ML-r2SCAN+rVV10 gives Mg2ZnO3 (P21/m) a me* of 0.34 mₑ.
ML-DFT (r2SCAN) predicts that CdLa₂SeS₃ (P1, #1) has a me* of 0.78 mₑ.
ML-r2SCAN+rVV10 predicts that Be3Zn2Se5 (I-4m2) has a me* of 0.35 mₑ.
ML-DFT (r2SCAN) predicts that LiGaHf₄O₁₀ (P2/c, #13) has a me* of 1.25 mₑ.
ML-r2SCAN+rVV10 predicts that Ba₂PrOsO₆ (C2/m, #12) has a me* of 0.74 mₑ.
ML-r2SCAN+rVV10 gives TlHgI₂F (P2₁/m, #11) a me* of 0.54 mₑ.
ML-DFT (r2SCAN) predicts that K₂GeRh₂S₆ (C2/m, #12) has a me* of 1.27 mₑ.
ML-DFT (r2SCAN) gives ScAlTeO₆ (P312, #149) a me* of 0.99 mₑ.
ML-DFT (r2SCAN) gives MgSiAsN (I2₁2₁2₁, #24) a me* of 0.36 mₑ.
ML-DFT (r2SCAN) predicts that Cs₃Al₂H₉ (P6₃/mmc, #194) has a me* of 0.63 mₑ.
ML-r2SCAN+rVV10 gives Ba₃OSe₂ (P1̄, #2) a me* of 0.60 mₑ.
ML-DFT (r2SCAN) predicts that RaNiH6 (R-3m) has a me* of 0.60 mₑ.
ML-DFT (r2SCAN) predicts that TlH2SbO3Se (Cm) has a me* of 0.48 mₑ.
ML-DFT (r2SCAN) predicts that Cs₄WS₅ (P2₁3, #198) has a me* of 3.9 mₑ.
ML-r2SCAN+rVV10 predicts that O₁₄H₁₆N₂S₂ (P2₁/c, #14) has a me* of 0.65 mₑ.
ML-DFT (r2SCAN) predicts that ScBe4C2N (P21/m) has a me* of 0.44 mₑ.
ML-r2SCAN+rVV10 predicts that C₉H₁₀Cl₂O (P1̄, #2) has a me* of 5.4 mₑ.
ML-r2SCAN+rVV10 predicts that Ga₂Sb₂C₄N₂H₁₆S₇ (C2/c, #15) has a me* of 2.05 mₑ.
ML-r2SCAN+rVV10 predicts that Ca₄OCl₆ (P6₃mc, #186) has a me* of 1.22 mₑ.
ML-DFT (r2SCAN) gives Li9NS3 (Pm-3m) a me* of 0.45 mₑ.
ML-r2SCAN+rVV10 predicts that CO₃Cl (P2₁2₁2₁, #19) has a me* of 6.6 mₑ.
ML-r2SCAN+rVV10 gives Rb2AcPuSe4 (P2/m) a me* of 15.0 mₑ.
ML-DFT (r2SCAN) predicts that GaF₃ (Fd3̄m, #227) has a me* of 0.53 mₑ.
ML-r2SCAN+rVV10 predicts that Cs₆AuI₂Br₃ (C2/m, #12) has a me* of 0.92 mₑ.